compound, space group, theory, density [g/cm³]
BaZnF4, C2/m, ML-r2SCAN+rVV10, 5.03